As16Ge14Sb9La61 glass was studied in ML-r2SCAN+rVV10 (remark: a learned potential made the glass), where its elastic modulus equals 44.9 GPa.
Within ML-r2SCAN+rVV10, BaSiO3(001) (P212121) covered by SrMg2Sb2(0001) (P-3m1) (remark: this method failed a lab check) is found to have a work of separation per unit area of 0.79 J m-2.
Within ML-r2SCAN+rVV10, CdZnTeSe (P3m1) is found to have an estimated E_g of 1.01 eV.
Within ML-r2SCAN+rVV10, the TiS2/single-layer ZrS3 contact is found to have a work per unit area to rigidly separate the interface of 0.27 J m-2.
The (11-1) surface of Rb3NaNp2Se6 (C2/m) (from the bulk band edges) was studied in ML-HSE06, where its ionization energy equals 4.71 eV.
the interface of AlGaAs (Al content 31.25%) with GaAsP (P content 43.75%), (001) orientation, at the in-plane lattice constant of GaAs0.5625P0.4375 was studied in ML-HSE06 with spin–orbit coupling (remark: this method failed a lab check), where its valence band discontinuity ΔE_v (positive if higher in Al0.3125Ga0.6875As) equals 0.09 eV.
Within ML-r2SCAN+rVV10, monoclinic K2InH25C22O9 (Pm) is found to have a formation energy per atom of -0.44 eV atom⁻¹.
Within ML-HSE06, orthorhombic Mn7In2Ni14Pt5S27 (Iba2) is found to have an estimated E_g of 0.32 eV.
Within ML-HSE06, triclinic CeY3P3SeO13 (P-1) is found to have a formation energy per atom of -3.06 eV atom⁻¹.
The (331) facet of cubic CoY2Te4 (Fd-3m) was studied in ML-r2SCAN+rVV10, where its γ_surf equals 0.65 J m-2.
Within ML-r2SCAN, Zr2Sc2GaGeC2 (I4/mmm) is found to have a formation energy per atom of -0.80 eV atom⁻¹.
Within ML-r2SCAN, the (013) facet of orthorhombic TiV6W5 (Immm) is found to have a r²SCAN adsorption energy of O of -2.94 eV.